Crystal, Space group, Theory, Surface energy σ [J m-2]
Ge8Se6SO(1-12) slab, "P-1, No. 2", ML-r²SCAN+D4, 0.3
UZr2N3(101) slab, "Pnma, No. 62", ML-r²SCAN, 1.9